Properties predicted by machine learning for materials that may not exist (not calculations).

La2ZnVO6 (space group P21/c), neutral O vacancy, O-rich by ML-r²SCAN => formation energy E_f 4.77 eV
Li₁₁Ca₄Ti₂As₉ (space group P2₁/c) by ML-HSEsol => predicted electronic band gap 1.57 eV
GeS₂ (germanium(IV) sulfide) (space group C2), F(S) by ML-HSE06 (remark: further charges may be stable) => acceptor ionization energy (0/−1) 1.94 eV
CsSrBr₃(010) [Pnma] with a tetragonal TiAl₃(001) overlayer by ML-r2SCAN+rVV10 with HSE06 band edges (remark: this method failed a lab check) => n-SBH 1.69 eV
amorphous Hf0.8Mg0.2O1.1N0.47 on 4H-SiC by ML-r2SCAN with hybrid band edges (remark: a learned potential made the glass; this method failed a lab check) => conduction band discontinuity (Hf₀.₈Mg₀.₂O₁.₁N₀.₄₇ relative to 4H-SiC) 0.22 eV
HgIn₂Te₄(100) (space group I4̄) by ML-r2SCAN+rVV10 => surface energy 0.45 J/m^2
VRe₃B₆Pd₂ (space group P4₂/nmc) by ML-r2SCAN+D4 => formation energy from the elements -0.28 eV/atom
Ba0.5Sr0.5Zr0.5Ti0.5O3/SrSnO3 on CaZr0.5Sn0.5O3(001) by an ML model of a dielectric-dependent hybrid + SOC (remark: this method failed a lab check) => VBM of Ba₀.₅Sr₀.₅Zr₀.₅Ti₀.₅O₃ relative to SrSnO₃ 0.57 eV
rhombohedral ZnSnF₆(011̄2) with a marcasite-type CuSe₂(010) overlayer by ML-r2SCAN+rVV10 with HSE06 band edges (remark: this method failed a lab check) => n-SBH 0.29 eV
a-La₀.₅₈Hf₀.₄₂O₀.₀₆N₁.₁ by ML-r2SCAN+rVV10 (remark: a learned potential made the glass) => Young modulus 90 GPa
FrH (francium hydride) (space group Cmcm) by ML-HSE06 => high-frequency dielectric constant 3.28
rhombohedral RbLaSe₂(101̄1) with a B2 TiTc(111) overlayer by ML-r2SCAN+rVV10 with HSE06 band edges (remark: this method failed a lab check) => n-SBH 0.55 eV
ZnSTe (Te fraction 0.1875)–Zn₀.₇₅Mg₀.₂₅S₀.₅Se₀.₅ heterointerface, coherently strained to (110)-oriented GaAs by ML-HSE06 + SOC (remark: this method failed a lab check) => VBM of ZnS₀.₈₁₂₅Te₀.₁₈₇₅ relative to Zn₀.₇₅Mg₀.₂₅S₀.₅Se₀.₅ 0.54 eV
TiSi (titanium monosilicide) (space group Pnma), (100) surface by ML-r²SCAN => surface energy 2.35 J/m^2
ML GaS/VTe₂ interface by ML-r2SCAN+rVV10 => Wad (unrelaxed) 0.25 J/m^2
YIn₇ (space group Fm3̄m) by ML-r²SCAN => ħω_p (r²SCAN) 6.50 eV